Estimated by a model fitted to DFT

At the ML-estimated r²SCAN+rVV10 level, Fm-3m aluminum (100) with a Fm-3m iridium (100) overlayer shows a work of separation of 6.62 J/m².
According to ML-estimated r²SCAN+rVV10, Pm-3m ScPt3(111) on Pnma LaInO3(110) (remark: this method failed a lab check: work of separation) has a work of separation of 2.22 J/m².